Estimated by a model fitted to DFT

Zr$_{2}$Ni(110) [I4/mcm] on top of TiO$_{2}$(101) [P4$_{2}$/mnm]
functional: ML-r2SCAN+rVV10
remark: this method failed a lab check: work of separation
separation work: 3.3 J/m²

Zr(10$\bar{1}$0) [P6$_{3}$/mmc] on top of W(100) [Im$\bar{3}$m]
functional: ML-r2SCAN+rVV10
separation work: 5.5 J/m²

I4/mmm TiAl3(001) on I4/mcm Hf2Si(211)
functional: ML-r2SCAN+rVV10
separation work: 3.4 J/m²

ThNi$_{2}$(0001) [P6/mmm] on top of Mg$_{3}$Sb$_{2}$(10$\bar{1}$1) [P$\bar{3}$m1]
functional: ML-r2SCAN+rVV10
remark: this method failed a lab check: work of separation
separation work: 2 J/m²

Nb$_{4}$N$_{5}$(100) [I4/m] on top of Co(110) [Fm$\bar{3}$m]
functional: ML-r2SCAN+rVV10
separation work: 2.8 J/m²

NbAs$_{2}$(20$\bar{1}$) [C2/m] on top of MgMoO$_{4}$(010) [C2/m]
functional: ML-r2SCAN+rVV10
remark: this method failed a lab check: work of separation
separation work: 0.5 J/m²

Ni$_{3}$Ge(100) [Pm$\bar{3}$m] on top of Co$_{2}$B(110) [I4/mcm]
functional: ML-r2SCAN+rVV10
separation work: 4.7 J/m²

Pa(110) [I4/mmm] on top of Zr$_{3}$Te(100) [I$\bar{4}$]
functional: ML-r2SCAN+rVV10
separation work: 3 J/m²

Tl(0001) on Re-ended ReB2(0001) (rhenium diboride structure)
functional: ML-r2SCAN+rVV10
remark: this method has passed no lab check, and failed one on pairs that react
ideal work of separation (W$_{sep}$): 2.1 J/m²

Ti$_{2}$O(10$\bar{1}$0) [P$\bar{3}$m1] on top of NiSi$_{2}$(111) [Fm$\bar{3}$m]
functional: ML-r2SCAN+rVV10
separation work: 3.9 J/m²

AlN(11$\bar{2}$0) [P6$_{3}$mc] on top of LaAlO$_{3}$(110) [Pm$\bar{3}$m]
functional: ML-r2SCAN+rVV10
separation work: 2.4 J/m²

Tc(10$\bar{1}$0) [P6$_{3}$/mmc] on top of BaS(100) [Fm$\bar{3}$m]
functional: ML-r2SCAN+rVV10
remark: this method failed a lab check: work of separation
separation work: 1.6 J/m²

Fm-3m NdSe(100) on Fm-3m ScN(100)
functional: ML-r2SCAN+rVV10
remark: this method failed a lab check: work of separation
separation work: 0.9 J/m²

NbN(10$\bar{1}$1) [P$\bar{6}$m2] on top of AlAs(110) [F$\bar{4}$3m]
functional: ML-r2SCAN+rVV10
remark: this method failed a lab check: work of separation
separation work: 2.3 J/m²

Cr$_{3}$C$_{2}$(001) [Pnma] on top of Ba$_{3}$As$_{2}$O$_{8}$(01$\bar{1}$2) [R$\bar{3}$m]
functional: ML-r2SCAN+rVV10
remark: this method failed a lab check: work of separation
separation work: 1 J/m²

Im-3m Ta(110) on P4/nmm PrOCl(001)
functional: ML-r2SCAN+rVV10
remark: this method failed a lab check: work of separation
separation work: 0.7 J/m²